Q: What does ML-r2SCAN meta-GGA give for Pb3Pt on a-HfO2 (remark: a learned potential made the glass; this method failed a lab check)?
A: The Φm,eff is 4.1 eV.

Q: What does ML-r2SCAN meta-GGA give for CoPt on a-HfO2, with 2 O/nm² at the interface (remark: a learned potential made the glass; this method failed a lab check)?
A: The Φm,eff is 5.2 eV.

Task: estimate the ML-r2SCAN meta-GGA result for crystalline Mo3TiN4 on a-HfSiO4 (remark: a learned potential made the glass; this method failed a lab check).
Answer: Φm,eff 4.1 eV

Q: What does ML-r2SCAN meta-GGA give for crystalline Ta3ZrC4 on amorphous HfO2 (remark: a learned potential made the glass; this method failed a lab check)?
A: The Φm,eff is 3.9 eV.

Q: What does ML-r2SCAN meta-GGA give for FeIr on a-HfSiO4 (remark: a learned potential made the glass; this method failed a lab check)?
A: The Φm,eff is 4.8 eV.

Q: What does ML-r2SCAN meta-GGA give for crystalline Ta3Pt on a-HfSiO4, with 7 O/nm² at the interface (remark: a learned potential made the glass; this method failed a lab check)?
A: The Φm,eff is 4.6 eV.

Task: estimate the ML-r2SCAN meta-GGA result for largely disordered ReTl on amorphous ZrO2 with 7 O/nm² between them (remark: a learned potential made the glass; this method failed a lab check).
Answer: Φm,eff 4.8 eV

Task: estimate the ML-r2SCAN meta-GGA result for Be3Ti on a-ZrO2, with 7 O/nm² at the interface (remark: a learned potential made the glass; this method failed a lab check).
Answer: Φm,eff 3.8 eV

Task: estimate the ML-r2SCAN meta-GGA result for Ta3Sb on a-Al2O3 (remark: a learned potential made the glass; this method failed a lab check).
Answer: Φm,eff 4.3 eV

Q: What does ML-r2SCAN meta-GGA give for Al3Ca on amorphous SiO2 (remark: a learned potential made the glass; this method failed a lab check)?
A: The Φm,eff is 3.1 eV.

Q: What does ML-r2SCAN meta-GGA give for In3Ru on a-HfO2 (remark: a learned potential made the glass; this method failed a lab check)?
A: The Φm,eff is 3.9 eV.

Q: What does ML-r2SCAN meta-GGA give for Mn on amorphous HfO2 (remark: a learned potential made the glass; this method failed a lab check)?
A: The Φm,eff is 4.0 eV.

Task: estimate the ML-r2SCAN meta-GGA result for crystalline Ti3ZrC4 on a-HfO2, with 4.5 O/nm² at the interface (remark: a learned potential made the glass; this method failed a lab check).
Answer: Φm,eff 3.5 eV

Q: What does ML-r2SCAN meta-GGA give for Mo3Au on a-SiO2 (remark: a learned potential made the glass; this method failed a lab check)?
A: The Φm,eff is 4.3 eV.

Q: What does ML-r2SCAN meta-GGA give for Ba3Hf on a-HfO2, with 2 O/nm² at the interface (remark: a learned potential made the glass; this method failed a lab check)?
A: The Φm,eff is 3.2 eV.

Q: What does ML-r2SCAN meta-GGA give for Ba3Sr on a-ZrO2, with 7 O/nm² at the interface (remark: a learned potential made the glass; this method failed a lab check)?
A: The Φm,eff is 3.6 eV.

Task: estimate the ML-r2SCAN meta-GGA result for crystalline NbTa on a-ZrO2 (remark: a learned potential made the glass; this method failed a lab check).
Answer: Φm,eff 3.6 eV

Task: estimate the ML-r2SCAN meta-GGA result for largely disordered Nb3Ir on amorphous Al2O3 with 2 O/nm² between them (remark: a learned potential made the glass; this method failed a lab check).
Answer: Φm,eff 4.1 eV

Q: What does ML-r2SCAN meta-GGA give for Zr3Sn on a-ZrO2, with 2 O/nm² at the interface (remark: a learned potential made the glass; this method failed a lab check)?
A: The Φm,eff is 3.6 eV.

Q: What does ML-r2SCAN meta-GGA give for Sb on a-Al2O3, with 7 O/nm² at the interface (remark: a learned potential made the glass; this method failed a lab check)?
A: The Φm,eff is 5.2 eV.

Q: What does ML-r2SCAN meta-GGA give for Ta3V on a-Al2O3 (remark: a learned potential made the glass; this method failed a lab check)?
A: The Φm,eff is 3.8 eV.

Task: estimate the ML-r2SCAN meta-GGA result for crystalline Ga3Y on a-ZrO2 (remark: a learned potential made the glass; this method failed a lab check).
Answer: Φm,eff 3.6 eV

Q: What does ML-r2SCAN meta-GGA give for Sc3Pt on a-SiO2 (remark: a learned potential made the glass; this method failed a lab check)?
A: The Φm,eff is 3.3 eV.

Task: estimate the ML-r2SCAN meta-GGA result for crystalline MoZrN2 on amorphous HfO2 with 2 O/nm² between them (remark: a learned potential made the glass; this method failed a lab check).
Answer: Φm,eff 4.3 eV